Surrogate-model predictions

ML-predicted HSE predicts that the Mn–Fe complex (Mnᵢ–Fe_{Si}) in orthorhombic Si₂N₂O [Cmc2₁] (remark: shallow levels aren't counted) has a transition level below conduction band (0/-1) of 2.8 eV.

ML-estimated HSE predicts that a vacancy of C next to interstitial Cu in C [Fd-3m] has a binding energy (positive if they attract) (between neutral defects) of 7.04 eV.

estimated r²SCAN predicts that Co diffusing interstitially in ordered zinc-blende SiGe (neutral) has a migration barrier of 0.42 eV.

ML-predicted HSE predicts that Cd on Si's site next to S on O's site in alpha-quartz SiO2 [P3221] has a binding energy (positive if they attract) (Cd_Si(0) + S_O(+1) → Cd_Si–S_O(+1)) of 4.79 eV.

ML-estimated HSE gives the W–Ge complex (W_{B}–Ge_{B}) in h-BN [P6₃/mmc] (remark: shallow levels aren't counted) a transition level below conduction band (-1/-2) of 0.25 eV.

surrogate HSE gives the Zn–N complex (Zn_{Si}–N_{C}) in 4H-SiC a binding energy (positive if they attract) (N_C(+1) + Zn_Si(-2) → N_C–Zn_Si(-1)) of 1.81 eV.

ML-predicted HSE gives Lu on Ge's site next to interstitial Mn in rutile GeO2 [P42/mnm] a binding energy (positive if they attract) (between neutral defects) of 3.42 eV.

surrogate HSE gives the H–Be complex (Hᵢ–Be_{In}) in bixbyite In₂O₃ [Ia-3] (remark: shallow levels aren't counted) a transition level above valence band (+1/0) of 0.69 eV.